Within ML-r²SCAN+rVV10, Br4Ca2O2Ru [P21/c, #14] is found to have a mh of 5.0 mₑ.

Within ML-r²SCAN with HSE06 band edges, fluorine replacing sulfur (FS) in shandite Co3InS2Sn (remark: further charges may be stable) is found to have an acceptor ionization energy (0/-) of 0.56 eV.

Within ML-r²SCAN with HSE06 band edges, Nb3Au in contact with diamond(111) (remark: this method failed a lab check) is found to have an electron injection barrier of 3.96 eV.

Nb4N5 on 4H-SiC(000-1) was studied in ML-r²SCAN with HSE06 band edges (remark: this method failed a lab check), where its electron injection barrier equals 1.64 eV.

the CaCuS2SeY (010) surface [Cmcm, #63] was studied in ML-r²SCAN, where its surface formation energy equals 0.58 J/m2.

Within ML-r²SCAN+rVV10 with HSE06 band edges, BiInO3(010) on top of Ge(100), lattice match 2 is found to have a VBM of BiInO3 relative to Ge of -2.50 eV.

Within ML-r²SCAN, a crystalline Ti3WC4 gate electrode on a-ZrO2, with 4.5 interfacial O atoms per nm² (remark: a learned potential made the glass) is found to have a work per unit area to separate the interface without relaxation of 3.67 J/m2.

Within ML-r²SCAN, the CuF4MgO4Ti2 (011) surface [C2, #5] is found to have a surface formation energy of 0.77 J/m2.

Within ML-r²SCAN, C49-TiSi2 in contact with InP(110) is found to have an interfacial energy of 0.87 J/m2.

amorphous Al86As14 oxide was studied in ML-r²SCAN (remark: a learned potential made the glass), where its predicted band gap including tail states equals 3.82 eV.

Within ML-r²SCAN, BGa15N16 [Im-3m, #229] is found to have a mh of 0.85 mₑ.

Within ML-r²SCAN, quasi-harmonic to first order, AgAlFe [P4/nmm, #129] is found to have a r2SCAN-calculated average linear thermal expansivity at T = 300 K of 15.9 10⁻⁶/K.

Within ML-r²SCAN with HSE06 band edges, interstitial O in NaMgP3O9 [P-6c2] (in the growth that favours it most) (remark: further charges may be stable) is found to have a ΔHf (EF = E_VBM + Eg/2) of 2.10 eV.

BaCa2Ni3O6 [P-1] (at 300 K) was studied in ML-r²SCAN+U, where its isotopically pure κph equals 2.70 W/m-K.

Within ML-r²SCAN+rVV10 with HSE06 band edges, the Ca(100)/LiAlGe(110) interface (remark: this method failed a lab check) is found to have an electron injection barrier of 0.13 eV.

amorphous 52.9Nb2O5·26.4HfO2·12.4Y2O3·8.3ZrO2 was studied in ML-r²SCAN (remark: a learned potential made the glass), where its dielectric constant κ (static) equals 21.6.

the F3Lu (10-10) surface [P-3c1, #165] (from the bulk band edges) was studied in ML-HSE, where its ionisation energy equals 10.18 eV.

Within an ML model of an optimally tuned hybrid with spin-orbit coupling, NaPSr [F-43m, #216] is found to have a predicted energy gap of 2.59 eV.

Within an ML model of a dielectric-dependent hybrid + SOC, β-Al0.25In0.5Ga1.25O3/β-Ga2O3 on β-Al1.5Ga0.5O3(−201) (remark: this method failed a lab check) is found to have a VBM of β-Al0.25In0.5Ga1.25O3 relative to β-Ga2O3 of 0.44 eV.

Within ML-r²SCAN and r²SCAN+rVV10, C6H3N5 [P21/c, #14] is found to have a static dielectric constant κ of 3.86.

Within ML-HSE06 + SOC, the AlGaN (Al content 18.75%)/In0.0625Al0.0625Ga0.875N heterojunction on GaN(0001) (remark: this method failed a lab check) is found to have a CBM of In0.0625Al0.0625Ga0.875N relative to Al0.1875Ga0.8125N of -0.32 eV.

the KNa2O4P (100) surface [P21/c, #14] was studied in ML-r²SCAN+U, where its ionisation energy equals 4.77 eV.

Within ML-r²SCAN+D3, amorphous Sb21S5Te50Se24 (remark: a learned potential made the glass) is found to have a formation energy per atom of -0.01 eV/atom.

the Cd2Hf4O (201) surface [C2/m, #12] was studied in ML-r²SCAN, where its work function Φ equals 4.00 eV.